Estimates, from a fitted model

Columns: ML-estimated band-gap energy [eV]; ML-estimated mean atomic volume [Å³]; ML-estimated heat of formation [eV/atom]; ML-estimated thermal conductivity [W/(cm K)]; ML-estimated compression modulus [GPa]
HgTl$_{2}$Si$_{2}$Se$_{6}$ = 1.87 27 -0.47 0.00393 25.0
RbHoGeS4 = 3.12 26 -1.5 0.0123 27.4
YGe3As5 = 0.73 23 -0.38 0.0232 53
BaPH$_{3}$O$_{4}$ = 7.22 12.5 -2.0 0.0179 36.1
Pb1.48Sn1.52O4 = 2.37 15.0 -1.6 0.0337 75
Ag$_{1.8}$Tl$_{0.2}$SiTe$_{3}$ = 0.76 29 -0.16 0.00332 31.2
Sn$_{3}$Ga$_{4}$Ba$_{12}$Se$_{23}$S = 2.07 30 -1.6 0.0059 34.9
AgSbP$_{2}$S$_{6}$ = 1.99 22 -0.29 0.0100 25.8